## AgAuF₄ (110)/MoSe₂ (0001) interface
ML-r²SCAN+rVV10 with HSE06 band edges results
VBO (AgAuF₄ − MoSe₂): -1.38 eV